Compound  Method  Result
Cd0.3125Hg0.6875Te/Zn0.4375Cd0.0625Mg0.5Te interface, strained to CdTe (110)  ML-HSE06 with spin–orbit coupling  estimated Eg(Zn0.4375Cd0.0625Mg0.5Te) 1.84 eV
In0.5Ga0.5As0.6875Sb0.3125/In0.6875Ga0.3125As0.1875P0.8125 on In0.625Al0.375As(001)  ML-HSE06 with spin–orbit coupling  estimated Eg(In0.6875Ga0.3125As0.1875P0.8125) 1.09 eV
MgSe0.75Te0.25/In0.9375Al0.0625P0.625Sb0.375 on InP(001)  ML-HSE06 with spin–orbit coupling  estimated Eg(In0.9375Al0.0625P0.625Sb0.375) 0.67 eV
InAs/In0.5Ga0.5As0.4375Sb0.5625 on GaSb(001)  ML-HSE06 with spin–orbit coupling  estimated Eg(In0.5Ga0.5As0.4375Sb0.5625) 0.267 eV